Estimates, from a fitted model

It is known that Fe4Ag3Pt intermetallic has an ML-estimated polycrystalline shear modulus of 47.3 GPa.
It is known that the iron niobium oxide Fe0.8958Nb0.0471O has an ML-estimated polycrystalline shear modulus of 53 GPa.